Properties predicted by machine learning for materials that may not exist.

crystal & space group & system & method & remark & result \\
\hline
Ni(001)/Li2SiO3(100) interface & - & - & ML-r2SCAN+rVV10 with HSE06 band edges & - & ΦBn 3.0 eV \\
ZnF2 & I41/amd & F migration by the vacancy mechanism, charge: -1, path: the easiest & ML-r2SCAN on a learned potential's paths & - & migration barrier 0.3 eV \\
(10-17)-oriented K2(In3)Br surface & R-3m & - & ML-r²SCAN & - & surface energy per unit area 0.3 J/m² \\
a-SiO2/(Pm,Nb)Ox/a-HfO2 (Pm:Nb = 75:25 in the interlayer) & - & - & ML-r²SCAN & a learned potential made the glass; this method failed a lab check; the HfO2 is largely crystalline & Vth change -0.40 V \\
AgMn(PO4)2Cl2 & P-1 & - & ML-r2SCAN+U and HSE06 & - & ε∞ 4.1 \\
Mo3Sr on amorphous SiO2 & - & - & ML-r²SCAN & a learned potential made the glass; this method failed a lab check & EWF 3.0 eV \\
Pt(111) on YAlO3(010) (orthorhombic perovskite structure) & - & - & ML-r2SCAN+rVV10 & this method failed a lab check & work of separation W_sep 1.9 J/m² \\
stack of two Zn2In2S5 monolayers & - & - & ML-r2SCAN+rVV10 & this method failed a lab check & ideal work of separation 0.52 J/m² \\
AcFe2CoNi2 & P-6m2 & - & ML-r²SCAN & - & ΔHf 0.0 eV per atom \\
intermetallic Hf9Mo4V & P63/mmc & neutral vanadium vacancy, vanadium chemical potential at its upper limit & ML-r²SCAN & - & defect formation enthalpy ΔHf 1.9 eV \\
amorphous Sb33Te32La28Se7 & - & - & ML-r2SCAN with HSE06's shift & a learned potential made the glass; this method failed a lab check & predicted Tauc-plot optical bandgap 1.2 eV \\
lanthanum manganese arsenide (LaMnAs2) & Amm2 & - & ML-r²SCAN & - & predicted E_gap 0.0 eV \\
Li2In2SeS3 & C2 & S on In's site & ML-HSE06 & further charges may be stable & (0/1-) CTL above the VBM 1.6 eV \\
Al0.1875Ga0.8125As0.25P0.75/In0.5Al0.1875Ga0.3125P on a (001) InP substrate & - & - & ML-HSE06 with spin–orbit coupling & this method failed a lab check & conduction-band offset (In0.5Al0.1875Ga0.3125P minus Al0.1875Ga0.8125As0.25P0.75) 0.2 eV \\
P6/mmm YSi2(10-11) on P21/c La2SiO5(010) & - & - & ML-r2SCAN+rVV10 & this method failed a lab check & work of separation W_sep 0.8 J/m² \\
rubidium sodium ruthenium bromide (Rb2NaRuBr6) & C2/m & - & ML-HSE06 & - & predicted E_gap 1.8 eV \\
La4RhPdAu2 & P2/m & (001) surface & ML-r²SCAN & - & surface energy per unit area 0.8 J/m² \\
(110)-oriented Eu2GeB2O8 surface & Pbcn & from the bulk band edges & ML-r²SCAN & - & ionisation energy 6.8 eV \\
intermetallic ScVCu4Ga2 & R3m & - & ML-r²SCAN & - & plasma frequency ωp 2.8 eV \\
CoAl(110) on Li3PO4(010) (lithiophosphate structure) & - & - & ML-r2SCAN+rVV10 & this method failed a lab check & work of separation W_sep 0.5 J/m² \\
intermetallic La31Y & Pm-3m & - & ML-r²SCAN & - & elastic shear modulus 15 GPa \\
Ba2SbO2Se2 & R3 & (02-21) surface & ML-r²SCAN & - & surface energy per unit area 0.3 J/m² \\
amorphous Zr64Nb20B16 oxide & - & - & ML-r2SCAN+rVV10 & a learned potential made the glass & elastic modulus (E) 115 GPa \\
intermetallic Zr2CoAg & P-42m & - & ML-r²SCAN & - & predicted E_gap 0.0 eV \\
magnesium chromium gallium oxide (MgCrGaO4) & P4122 & (112) facet & ML-r²SCAN & - & surface energy per unit area 1.8 J/m² \\
intermetallic La3FeTl & P63/mmc & - & ML-HSE06 & - & predicted E_gap 0.0 eV \\
Na2Mo(Se2)2 & C2/m & - & ML-HSE06 & - & predicted E_gap 1.1 eV \\
Sr2Ca4Al5ZnNi2 & C2/c & - & ML-r²SCAN & - & plasma frequency ωp 2.6 eV \\
SrPbSiO5 & C2/c & Pb diffusing interstitially, ion charge: 3, path: the easiest & ML-HSE06 on a learned potential's paths & - & migration barrier 0.4 eV \\
potassium phosphide & P63/mmc & - & ML-r2SCAN+rVV10 & - & ΔHf -0.4 eV per atom \\
Bi2Ga4S9 & P21/m & (001) surface & ML-r2SCAN+rVV10 & - & surface energy per unit area 0.4 J/m² \\
potassium neodymium mercury telluride (KNdHgTe3) & Cmcm & (021) facet & ML-r2SCAN+rVV10 & 4f levels left out & ionisation energy 4.9 eV \\